ML-r2SCAN gives hexagonal SrPd3AgAu (space group P-6m2) an imaginary part of the interband dielectric function at 1.25 eV of 27.7.